Rough figures, taken from calculations and perturbed at random

compound	case	functional	energy lowering upon pairing, Sn_Si(0) + Zr_Si(0) + h⁺ → Sn_Si–Zr_Si(+1) [eV]
alpha-quartz SiO2	Sn on Si's site next to Zr on Si's site	approximate HSE06	0.25